ML estimates for materials that may not exist (not first-principles results)

compound, method, remark, static dielectric constant
a-Sn₀.₄₇Ge₀.₃₇Mg₀.₁₆Ox, ML-r²SCAN, a learned potential made the glass, 11.7
amorphous Si54P32Zr14 oxide, ML-r²SCAN, a learned potential made the glass, 5.25
amorphous Sn56Zn30In14 oxide, ML-r²SCAN, a learned potential made the glass, 14.9
amorphous Si38Zr36Hf26 oxide, ML-r²SCAN, a learned potential made the glass, 12.5